Machine-learning estimates, not calculations

alpha-Al2O3 in R-3c, pair made of nitrogen at the oxygen position and tin at the aluminum position (NO–SnAl) by ML-predicted HSE → binding energy (positive if they attract) (N_O(-1) + Sn_Al(+1) → N_O–Sn_Al(0)) 1.25 eV
monoclinic HfO2 in P21/c, pair made of phosphorus at the oxygen position and the nitrogen interstitial (P_O–N_i) by estimated HSE (remark: shallow levels aren't counted) → transition level above valence band (-2/-4) 4.06 eV
MgO in Fm-3m, Re on Mg's site next to interstitial Be by ML-HSE (remark: shallow levels aren't counted) → transition level above valence band (+1/0) 5.32 eV
hexagonal La2O3, pair made of arsenic at the oxygen position and tungsten at the lanthanum position (AsO–WLa) by ML-predicted HSE (remark: shallow levels aren't counted) → transition level below conduction band (-2/-3) 0.47 eV
diamond (C), pair made of substitutional sulfur and the chlorine interstitial (S_C–Cl_i) by surrogate HSE → binding energy (positive if they attract) (S_C(-1) + Cl_i(-1) → S_C–Cl_i(-2)) 2.6 eV
monoclinic ZrO2 in P21/c, pair made of calcium at the zirconium position and magnesium at the zirconium position (CaZr–MgZr) by ML-HSE → binding energy (positive if they attract) (Fermi level at the conduction band's bottom) -0.58 eV
tetragonal HfSiO4 in I41/amd, pair made of tungsten at the silicon position and zirconium at the hafnium position (WSi–ZrHf) by surrogate HSE → binding energy (positive if they attract) (between neutral defects) 0.21 eV
wurtzite AlN in P63mc, pair made of silver at the aluminum position and germanium at the aluminum position (AgAl–GeAl) by surrogate HSE (remark: shallow levels aren't counted) → transition level above valence band (-1/-3) 5.54 eV
SrTiO3 in I4/mcm, Al migration by the interstitial mechanism, tetragonal, charge +3 by estimated HSE → migration barrier 0.85 eV
4H-SiC, pair made of a silicon vacancy and the copper interstitial (V_Si–Cu_i) by ML-predicted HSE (remark: shallow levels aren't counted) → transition level above valence band (-2/-3) 2.92 eV
fluorite CeO2, pair made of cadmium at the cerium position and iodine at the oxygen position (CdCe–IO) by ML-estimated HSE → binding energy (positive if they attract) (Cd_Ce(0) + I_O(+1) → Cd_Ce–I_O(+1)) 2.18 eV
wurtzite GaN in P63mc, P on N's site next to interstitial vanadium (V, which isn't a vacancy) by ML-estimated HSE → binding energy (positive if they attract) (P_N(0) + vanadium_i(+2) → P_N–vanadium_i(+2)) 0.35 eV
rutile SnO2 in P42/mnm, C on O's site next to Ni on Sn's site by estimated HSE → binding energy (positive if they attract) (C_O(+4) + Ni_Sn(-1) → C_O–Ni_Sn(+3)) 4.27 eV
zinc-blende GaAs, migration of the Ni_Ga–V_Ga pair, q = -2 by ML-HSE → migration barrier 2.07 eV
zinc-blende ZnTe, cobalt interstitial migration, q = 0 by ML-r²SCAN → migration barrier 0.29 eV
β-Si3N4, pair made of arsenic at the nitrogen position and carbon at the silicon position (AsN–CSi) by ML-estimated HSE (remark: shallow levels aren't counted) → transition level above valence band (-2/-4) 5.43 eV